ML-r²SCAN gives La8MgAl2 (space group #71) an ε_2 at 0.75 eV excluding the intraband (Drude) term of 64. ML-r²SCAN with spin–orbit coupling predicts that NaHgO (space group C2/m) has a r2SCAN band gap with spin-orbit coupling of 1.56 eV. ML-r²SCAN+U predicts that Mn3CrBi9O19 (space group #5) has a magnetization of 0.204 T. ML-r²SCAN predicts that AsRu3O4 (space group #223) has a reflectance at the dip of 30.7 %. ML-r²SCAN predicts that ScCo6As4 (space group P-6m2) has an elastic modulus c33 of 262 GPa. ML-r²SCAN with HSE06 band edges predicts that BeTe(001) covered by RuGa (remark: this method failed a lab check) has a φ_Bp of 0.38 eV. ML-r²SCAN gives Nb5Co3N2O14 (space group Pnc2) an effective longitudinal optical phonon frequency of 70.9 meV. ML-r²SCAN predicts that Ga5Pd4Cu2 (space group P-1) has a N(E_F) of 0.263 per eV per atom. ML-r²SCAN+rVV10 gives amorphous Si78Al14La8 oxynitride with 75% N (remark: a learned potential made the glass) a ⟨CN_cation⟩ of 4.28. ML-r²SCAN+U+rVV10 gives TlV2O2Cl7 (space group Pmmn) a Debye characteristic temperature from the first moment of the phonon spectrum of 445 K. ML-r²SCAN+U predicts that Fe8Ti3O18 (space group #12) has a Debye characteristic temperature from the first moment of the phonon spectrum of 717 K. ML-r²SCAN gives La2PAgGe4 (space group #38) a smallest principal Drude plasma energy ħω_p of 1.78 eV.